Estimated by a model fitted to DFT

{"compound": "ThGe(100)/strontium(10-10) interface", "method": "ML-r2SCAN+rVV10", "work of separation [J/m²]": 1.2}
{"compound": "ThNi₂(0001)/lanthanum oxytelluride (101) interface", "method": "ML-r2SCAN+rVV10", "remark": "this method failed a lab check: work of separation", "work of separation [J/m²]": 1.24}
{"compound": "Ti₃O(10-11)/barium orthostannate (001) interface", "method": "ML-r2SCAN+rVV10", "remark": "this method failed a lab check: work of separation", "work of separation [J/m²]": 1.76}
{"compound": "Fm-3m Ag(110) on Pm-3m YbHg(110)", "method": "ML-r2SCAN+rVV10", "work of separation [J/m²]": 2.08}
{"compound": "sodium antimonide (10-10)/gadolinium orthogallate (110) interface", "method": "ML-r2SCAN+rVV10", "work of separation [J/m²]": 0.99}
{"compound": "rhodium silicide (110)/aluminum(001) interface", "method": "ML-r2SCAN+rVV10", "remark": "this method has passed no lab check, and failed one on pairs that react", "work of separation [J/m²]": 2.27}
{"compound": "potassium aurate (011)/yttrium orthosilicate (20-1) interface", "method": "ML-r2SCAN+rVV10", "work of separation [J/m²]": 0.79}
{"compound": "P63/mmc Cd(0001) on R-3m BaTiF6(11-20)", "method": "ML-r2SCAN+rVV10", "remark": "this method failed a lab check: work of separation", "work of separation [J/m²]": 0.3}
{"compound": "Cu₃Al(021)/gold(110) interface", "method": "ML-r2SCAN+rVV10", "work of separation [J/m²]": 3.12}
{"compound": "Fd-3m PrPt2(110) on Fd-3m ZnAl2O4(110)", "method": "ML-r2SCAN+rVV10", "remark": "this method failed a lab check: work of separation", "work of separation [J/m²]": 2.22}
{"compound": "Ba₃P₁₄(010)/MgAl₂Se₄(0001) interface", "method": "ML-r2SCAN+rVV10", "work of separation [J/m²]": 0.16}
{"compound": "AlB2-type yttrium disilicide (11-20)/dicalcium stannide (100) interface", "method": "ML-r2SCAN+rVV10", "remark": "this method failed a lab check: work of separation", "work of separation [J/m²]": 1.03}
{"compound": "titanium carbide (100)/iridium trifluoride (10-14) interface", "method": "ML-r2SCAN+rVV10", "remark": "this method failed a lab check: work of separation", "work of separation [J/m²]": 2.32}
{"compound": "K₂PtS₂(011)/AlInN₂(010) [wurtzite (10-10)] interface", "method": "ML-r2SCAN+rVV10", "work of separation [J/m²]": 0.73}
{"compound": "P63/mcm Hf5Si3(10-10) on P2/c YTaO4(001)", "method": "ML-r2SCAN+rVV10", "remark": "this method failed a lab check: work of separation", "work of separation [J/m²]": 2.24}
{"compound": "P-3m1 MgBe2N2(0001) on R-3m SmSI(0001)", "method": "ML-r2SCAN+rVV10", "work of separation [J/m²]": 0.23}
{"compound": "silver(111)/disilicon dinitride oxide (100) interface", "method": "ML-r2SCAN+rVV10", "remark": "this method failed a lab check: work of separation", "work of separation [J/m²]": 1.74}
{"compound": "I4/mcm Hf2Si(211) on I4/mmm Pt2Si(101)", "method": "ML-r2SCAN+rVV10", "work of separation [J/m²]": 3.53}
{"compound": "zirconium(0001)/barium hydride iodide (001) interface", "method": "ML-r2SCAN+rVV10", "remark": "this method failed a lab check: work of separation", "work of separation [J/m²]": 0.73}
{"compound": "P4/nmm BiOF(001) on P4/nmm CaHCl(001)", "method": "ML-r2SCAN+rVV10", "work of separation [J/m²]": 0.55}
{"compound": "cubic cadmium selenide (110)/lead sulfide (100) interface", "method": "ML-r2SCAN+rVV10", "work of separation [J/m²]": 0.53}
{"compound": "nickel bromide (0001)/zirconium disulfide (0001) interface", "method": "ML-r2SCAN+rVV10", "work of separation [J/m²]": 0.25}
{"compound": "NdGa₂(10-11)/platinum(111) interface", "method": "ML-r2SCAN+rVV10", "work of separation [J/m²]": 3.92}
{"compound": "cubic gallium nitride (110)/lead iodide (0001) [4H polytype] interface", "method": "ML-r2SCAN+rVV10", "work of separation [J/m²]": 0.25}
{"compound": "diplatinum silicide (100)/sodium(111) interface", "method": "ML-r2SCAN+rVV10", "work of separation [J/m²]": 1.91}
{"compound": "osmium(0001)/vanadium aluminum carbide (10-10) interface", "method": "ML-r2SCAN+rVV10", "work of separation [J/m²]": 3}
{"compound": "I4/m Nb21S8(100) on C2/m NbAs2(10-1)", "method": "ML-r2SCAN+rVV10", "work of separation [J/m²]": 2.56}
{"compound": "pentatitanium trisilicide (0001)/NbIr₃(100) interface", "method": "ML-r2SCAN+rVV10", "work of separation [J/m²]": 5.12}
{"compound": "P6222 TaGe2(10-10) on P-3m1 SnSe2(0001)", "method": "ML-r2SCAN+rVV10", "remark": "this method failed a lab check: work of separation", "work of separation [J/m²]": 1.46}
{"compound": "CuMnAs(001)/AuSn(0001) interface", "method": "ML-r2SCAN+rVV10", "work of separation [J/m²]": 2.47}
{"compound": "Im-3m K(110) on Pca21 CoAsS(010)", "method": "ML-r2SCAN+rVV10", "remark": "this method failed a lab check: work of separation", "work of separation [J/m²]": 0.98}
{"compound": "PaAs₂(001)/tantalum iridium telluride (001) interface", "method": "ML-r2SCAN+rVV10", "work of separation [J/m²]": 0.57}